Estimates for ideal, clean interfaces

cubic ThN(100)/orthorhombic SrH₂(100) interface
functional: ML-predicted r2SCAN+rVV10
remark: this method failed a lab check: work of separation
work of separation: 1.2 J/m²